ML estimates (not simulated directly).

1. junction between aluminum antimonide and AlGaSb (93.75% Al) (substrate: InAs(001)): ML-HSE06 + SOC (remark: this method failed a lab check) conduction band step from the first layer to the second layer 0.0 eV
2. junction between germanium and SiGe (59.375% Ge) (substrate: GaAs$_{0.0625}$P$_{0.9375}$(110)): ML-HSE06 + SOC (remark: this method failed a lab check) conduction band step from the first layer to the second layer 0.0 eV
3. junction between In$_{0.3125}$Ga$_{0.6875}$As$_{0.75}$P$_{0.25}$ and magnesium sulfide (substrate: Ge(110)): ML-HSE06 + SOC (remark: this method failed a lab check) conduction band step from the first layer to the second layer 0.7 eV
4. junction between In$_{0.125}$Ga$_{0.875}$As$_{0.25}$Sb$_{0.75}$ and In$_{0.4375}$Al$_{0.5625}$As$_{0.625}$Sb$_{0.375}$ (substrate: GaSb(001)): ML-HSE06 + SOC (remark: this method failed a lab check) conduction band step from the first layer to the second layer 0.3 eV
5. junction between In$_{0.1875}$Al$_{0.4375}$Ga$_{0.375}$As and InGaP (93.75% In) (substrate: InP(001)): ML-HSE06 + SOC (remark: this method failed a lab check) conduction band step from the first layer to the second layer -0.2 eV
6. junction between In$_{0.25}$Ga$_{0.75}$As$_{0.3125}$Sb$_{0.6875}$ and AlGaSb (43.75% Al) (substrate: In$_{0.1875}$Al$_{0.8125}$Sb(001)): ML-HSE06 + SOC (remark: this method failed a lab check) conduction band step from the first layer to the second layer 0.8 eV
7. junction between In$_{0.75}$Al$_{0.1875}$Ga$_{0.0625}$Sb and indium antimonide (substrate: MgS$_{0.3125}$Te$_{0.6875}$(001)): ML-HSE06 + SOC (remark: this method failed a lab check) conduction band step from the first layer to the second layer -0.2 eV
8. junction between GaAsP (12.5% P) and In$_{0.125}$Al$_{0.0625}$Ga$_{0.8125}$As (substrate: Si$_{0.75}$Ge$_{0.25}$(001)): ML-HSE06 + SOC (remark: this method failed a lab check) conduction band step from the first layer to the second layer -0.1 eV
9. junction between In$_{0.3125}$Ga$_{0.6875}$As$_{0.75}$P$_{0.25}$ and InGaAs (37.5% In) (substrate: InP(110)): ML-HSE06 + SOC (remark: this method failed a lab check) conduction band step from the first layer to the second layer -0.1 eV
10. junction between In$_{0.4375}$Al$_{0.5625}$As$_{0.625}$Sb$_{0.375}$ and gallium antimonide (substrate: InAs(001)): ML-HSE06 + SOC (remark: this method failed a lab check) conduction band step from the first layer to the second layer 0.1 eV
11. Al0.6875In0.3125P/GaAs0.6875Sb0.3125 on GaAs(001): ML-HSE06 + SOC (remark: this method failed a lab check) conduction band step from the first layer to the second layer 0.1 eV
12. In0.9375Al0.0625P/MgSe0.8125Te0.1875 on InP(001): ML-HSE06 + SOC (remark: this method failed a lab check) conduction band step from the first layer to the second layer 0.7 eV